Formula & Space group & Functional & Photon energy hν at the 1 per micron onset of direct absorption [eV] \\
\hline
I6 Pt1 V1 & P$\bar{3}$1m & ML-r2SCAN+U+rVV10 shifted to the HSE06 gap & 1.8 \\
La3 Li1 Mg1 O6 & R$\bar{3}$c & ML-r2SCAN shifted to the HSE06 gap & 5.4 \\
Br3 F1 Gd2 H2 & P3m1 & ML-r2SCAN+rVV10 shifted to the HSE06 gap & 5.0 \\
Ac2 Ga1 La1 O9 Sr2 & P2$_{1}$/c & ML-r2SCAN shifted to the HSE06 gap & 4.6 \\
Au1 Cs3 Li2 Sb2 & R$\bar{3}$m & ML-r2SCAN+rVV10 shifted to the HSE06 gap & 2.0 \\
Cs1 F6 Ga1 Sn1 & P3 & ML-r2SCAN shifted to the HSE06 gap & 5.9 \\
B1 Cr1 S3 & R$\bar{3}$ & ML-r2SCAN+rVV10 shifted to the HSE06 gap & 2.3 \\
Ag2 Ba2 Cu1 F14 Sr1 & C2/c & ML-r2SCAN shifted to the HSE06 gap & 2.0 \\
Au1 Cs3 Se2 & R$\bar{3}$c & ML-r2SCAN+rVV10 shifted to the HSE06 gap & 3.4 \\
Fr2 Pd4 S6 Se1 Zn1 & R$\bar{3}$m & ML-r2SCAN+rVV10 shifted to the HSE06 gap & 2.1 \\
CsNiO2 & R32 & ML-r2SCAN shifted to the HSE06 gap & 3.0 \\
C$_{5}$H$_{5}$N$_{9}$O$_{6}$ & P$\bar{1}$ & ML-r2SCAN+rVV10 shifted to the HSE06 gap & 3.4 \\
C$_{6}$H$_{4}$ClNS$_{3}$ & P2$_{1}$/c & ML-r2SCAN+rVV10 shifted to the HSE06 gap & 3.1 \\
La2 O12 S3 & C2/c & ML-r2SCAN shifted to the HSE06 gap & 7.2 \\
Ba3 Cr2 O9 W1 & P6$_{3}$/mmc & ML-r2SCAN+U shifted to the HSE06 gap & 3.5 \\
Cs2 Ge6 O13 & C2/m & ML-r2SCAN shifted to the HSE06 gap & 5.3 \\
Cu1 O6 Sc2 Ti1 & P2$_{1}$/c & ML-r2SCAN shifted to the HSE06 gap & 3.4 \\
Mg16Ti7SiO32 & C2 & ML-r2SCAN shifted to the HSE06 gap & 5.2 \\
Al1 B2 P3 & Imm2 & ML-r2SCAN+rVV10 shifted to the HSE06 gap & 3.0 \\
InBSe3 & P61 & ML-r2SCAN+rVV10 shifted to the HSE06 gap & 2.7 \\
Cu2SrMn4(PO4)6 & P1 & ML-r2SCAN+U shifted to the HSE06 gap & 2.5 \\
Br3 Cl1 Hg1 Na2 & Immm & ML-r2SCAN+rVV10 shifted to the HSE06 gap & 3.4 \\
RbK5Br6 & C2/m & ML-r2SCAN+rVV10 shifted to the HSE06 gap & 5.7 \\
Cs2 Ga1 P2 Rb1 & Ibam & ML-r2SCAN+rVV10 shifted to the HSE06 gap & 2.0 \\